| Compound | Space group | Functional | Drude plasma energy ħΩ_p [eV] |
|---|---|---|---|
| rhombohedral CaW6Se8 | R-3 | ML-r²SCAN | 1.30 |